1. Cu1 Ge1 O3 [Pmma], N-on-O substitution: ML-r²SCAN with HSE06 band edges (remark: further charges may be stable) transition level above valence band (+1/0) 0.58 eV
2. Cr1 O6 Ta1 Ti1 [P4$_2$nm], interstitial Cr: ML-hybrid DFT (HSE06) (remark: further charges may be stable) transition level above valence band (+1/0) 3.10 eV
3. K1 S2 Sb1 [P$\bar{1}$], S vacancy defect: ML-hybrid DFT (HSE06) (remark: further charges may be stable) transition level above valence band (+1/0) 1.05 eV
4. Ga2 Se2 Te1 [I4$_1$md], Ga vacancy defect: ML-r²SCAN+rVV10 with HSE06 band edges (remark: further charges may be stable) transition level above valence band (+1/0) 0.48 eV
5. AgZn2GaSe4 [I-42m], Ga on Zn's site: ML-hybrid DFT (HSE06) (remark: further charges may be stable) transition level above valence band (+1/0) 1.84 eV
6. Ce6 Cr1 S14 Si2 [P1], S vacancy defect: ML-DD-RSH-CAM (remark: further charges may be stable) transition level above valence band (+1/0) 1.75 eV
7. Ag2 O3 S1 [P2$_1$/c], N-on-O substitution: ML-r²SCAN with HSE06 band edges (remark: further charges may be stable) transition level above valence band (+1/0) 0.48 eV
8. AgCuCdSiSe4 [I-4], I on Se's site: ML-DD-RSH-CAM (remark: further charges may be stable) transition level above valence band (+1/0) 1.77 eV
9. Li4 O12 P3 Ta1 [R3], O vacancy defect: ML-hybrid DFT (HSE06) (remark: further charges may be stable) transition level above valence band (+1/0) 3.07 eV
10. Ag1 Cs1 O1 [I4/mmm], Ca-on-Ag substitution: ML-DD-RSH-CAM (remark: further charges may be stable) transition level above valence band (+1/0) 3.46 eV
11. Hf3 Lu4 O12 [P$\bar{1}$], Co-on-Hf substitution: ML-DD-RSH-CAM (remark: further charges may be stable) transition level above valence band (+1/0) 1.29 eV
12. MoO3 [Pnma], O vacancy: ML-hybrid DFT (HSE06) (remark: further charges may be stable) transition level above valence band (+1/0) 2.81 eV